Predictions of a model fitted to DFT for possibly hypothetical materials (not calculations):

Formula & Theory & Electron barrier [eV] \\
\hline
Co(0001) on PbWO4(001) (scheelite structure) & ML-r²SCAN+rVV10 with HSE06 band edges & 1.53 \\
CoAl (110) in contact with SnO$_{2}$ (100) & ML-r²SCAN+rVV10 with HSE06 band edges & -0.46 \\
Na(110) on Al2O3(100) (β-gallia structure) & ML-r²SCAN+rVV10 with HSE06 band edges & 1.17 \\
Na (110) in contact with Sr-ended SrSnO$_{3}$ (010) & ML-r²SCAN+rVV10 with HSE06 band edges & 0.05 \\
Os (0001) in contact with CdF$_{2}$ (111) & ML-r²SCAN+rVV10 with HSE06 band edges & 0.74 \\
RuAl(110) on Na2O(111) (antifluorite structure) & ML-r²SCAN+rVV10 with HSE06 band edges & 2.46 \\
Co (0001) in contact with diamond-structured C (110) & ML-r²SCAN+rVV10 with HSE06 band edges & 4.14 \\
Fe (110) in contact with polar orthorhombic hafnia-structured HfO$_{2}$ (110) & ML-r²SCAN+rVV10 with HSE06 band edges & 2.41 \\
V (110) in contact with MgF$_{2}$ (110) & ML-r²SCAN+rVV10 with HSE06 band edges & 2.61 \\
CuZn(110) on In2O3(110) (bixbyite structure) & ML-r²SCAN+rVV10 with HSE06 band edges & -0.07 \\
NiAl(110) on LiNbO3(11−20) (lithium niobate structure) & ML-r²SCAN+rVV10 with HSE06 band edges & 0.75 \\
AgMg(110) on TiO2-ended BaTiO3(001) (cubic perovskite structure) & ML-r²SCAN+rVV10 with HSE06 band edges & -0.07 \\